At the ML-DFT (r2SCAN) level, the V_O^{0} defect in Sr2TbAs3O11 (Immm) (O-rich) shows a defect formation enthalpy ΔHf of 2.1 eV.